A fitted model's guesses (not calculations):

ML-r2SCAN+rVV10 predicts that AsClPo (P63mc, #186) has a CB1–CB2 separation of 0.78 eV.
ML-r2SCAN+rVV10 predicts that the cesium potassium platinum phosphide CsKPtP2 (Cmcm, #63) has a CB1–CB2 separation of 0.14 eV.
ML-r2SCAN+rVV10 gives H8N12OP3TeV3 (P21/c, #14) a CB1–CB2 separation of 0.00 eV.
ML-DFT (r2SCAN) gives the cesium uranium oxide Cs2UO4 (I4/mmm, #139) a CB1–CB2 separation of 0.16 eV.
ML-DFT (r2SCAN) predicts that AgCa9F27TlZn (P-31c, #163) has a CB1–CB2 separation of 1.24 eV.
ML-r2SCAN+rVV10 predicts that the potassium copper silver antimonide K4CuAgSb2 (C2/m, #12) has a CB1–CB2 separation of 0.37 eV.
ML-r2SCAN+rVV10 gives AlSn2H10C12SO6 (C2/c) a CB1–CB2 separation of 0.02 eV.
ML-r2SCAN+rVV10 gives CsSb2Sn2Te6Tl (Ima2, #46) a CB1–CB2 separation of 0.13 eV.
ML-DFT (r2SCAN) predicts that CaO8P2Ti (C2/c, #15) has a CB1–CB2 separation of 0.02 eV.
ML-DFT (r2SCAN) gives Al2As4MgSi (Pc, #7) a CB1–CB2 separation of 0.05 eV.
ML-DFT (r2SCAN) gives the yttrium tungsten nitride YWN3 (Pmc21, #26) a CB1–CB2 separation of 0.66 eV.
ML-DFT (r2SCAN) predicts that Hg4O2PbS2 (Pm, #6) has a CB1–CB2 separation of 0.62 eV.
ML-DFT (r2SCAN) gives AsN2Rb (C2/c, #15) a CB1–CB2 separation of 1.02 eV.
ML-r2SCAN+rVV10 predicts that Au2SeS (Cm) has a CB1–CB2 separation of 1.38 eV.
ML-r2SCAN+rVV10 gives C14H12BIN2O2 (C2/m, #12) a CB1–CB2 separation of 0.05 eV.
ML-r2SCAN+rVV10 gives Cs7Mn7S12SiTe6 (C2/c, #15) a CB1–CB2 separation of 0.01 eV.
ML-DFT (r2SCAN) predicts that the yttrium gallium fluoride YGaF6 (Fm-3m, #225) has a CB1–CB2 separation of 1.81 eV.
ML-r2SCAN+rVV10 gives the thallium aluminum bromide TlAlBr4 (Pnma, #62) a CB1–CB2 separation of 0.02 eV.
ML-r2SCAN+rVV10 predicts that C6H9BBr3P (P21/c, #14) has a CB1–CB2 separation of 0.00 eV.
ML-r2SCAN+U gives CoO3Sc perovskite a CB1–CB2 separation of 0.00 eV.
ML-r2SCAN+rVV10 gives Br3NpO (C2/m, #12) a CB1–CB2 separation of 0.06 eV.
ML-DFT (r2SCAN) predicts that K2PbP4O12 (I-4) has a CB1–CB2 separation of 0.32 eV.
ML-DFT (r2SCAN) gives BrO2PbSc (P4mm, #99) a CB1–CB2 separation of 1.41 eV.
ML-r2SCAN+rVV10 predicts that the thallium magnesium tin chloride Tl2MgSnCl6 (R-3, #148) has a CB1–CB2 separation of 0.56 eV.